Machine-learning estimates, not calculations

| crystal | functional | W_sep [J m⁻²] |
|---|---|---|
| cubic Ag(100)/orthorhombic WP2(111) stack | ML-estimated r2SCAN+rVV10 | 1.9 |